Surrogate-model predictions

When a nearest-neighbor pair of an extra, interstitial Mn atom and a Lu atom occupying a Hf site in monoclinic HfO2 is calculated with estimated HSE06, the binding energy (attraction positive) for Lu_Hf(-1) + Mn_i(0) → Lu_Hf–Mn_i(-1) is 0.16 eV. We ran surrogate HSE06 on the F_i defect adjacent to the Fe_C substitutional defect in 4H-SiC and found that its Fermi-level-dependent binding energy at the valence band's top is 0.64 eV. We ran estimated HSE06 on a nearest-neighbor pair of a Ga atom at an interstitial site and Fe replacing a Ga atom in wurtzite GaN [P63mc] and found that its binding energy (positive if they attract) (Fermi level at the conduction band's bottom) is 1.95 eV.